The following values are all machine-learning estimates of the named functional's results, rather than calculations or measurements. Some random noise has been added.

System: an extra B atom between lattice sites next to a single Nb atom replacing Si in SiGe; functional: estimated HSE06; pair binding energy (energy of the isolated neutral defects minus that of the neutral pair): 1.7 eV.
Checked the estimated HSE06 total binding energy (neutral cluster relative to all its separate neutral parts, positive if bound) for the InGaV cluster in Si (Fd-3m) and got 3.31 eV.
If estimated HSE06 is used for a defect pair in SiGe (F-43m) with the vanadium interstitial next to a single As atom replacing Ge (remark: all defects neutral), the resulting defect-pair binding energy is 0.59 eV.
Turning to an interstitial vanadium atom added to a vacant site bordered by three Al in substitutional positions in silicon (remark: all defects neutral), the estimated HSE06 incremental interstitial binding energy amounts to 1.9 eV.
The estimated HSE06 functional places the total cluster binding energy for a single In2MgV defect in Ge (Fd-3m) (remark: all defects neutral) at 3.3 eV.
The predicted neutral-state binding energy for the O_i defect adjacent to interstitial Ni in Ge, using estimated HSE06, is about 0.2 eV.
This section concerns the vanadium interstitial as a nearest neighbour of Sb substituting for Ge in SiGe (F-43m), whose neutral binding energy (referenced to the two isolated neutral defects, positive if pairing is favoured) in estimated HSE06 is 0.5 eV.
Turning to the 1NN complex of Li occupying one Ge site with an interstitial Mo atom in germanium, the estimated HSE06 pair binding strength (energy by which the neutral pair lies below its separate neutral constituents) amounts to about 2.05 eV.
The estimated HSE06 prediction for the binding energy (drop in energy from two distant neutral defects to one neutral pair) of the first-neighbour pair formed by Se at a site normally held by Si and substitutional P on the Ge site in SiGe is about 1.3 eV.
Question: For germanium containing a single B interstitial attached to the dopant-decorated vacancy In2V (remark: all defects neutral), what is the binding energy of the added interstitial in estimated HSE06? Answer: 4.44 eV.
Using estimated HSE06, we find that the neutral-pair binding energy (positive when the pair is more stable than its separate neutral parts) for Na at an interstitial site paired with interstitial Mn at nearest-neighbour distance in silicon is 0.9 eV.
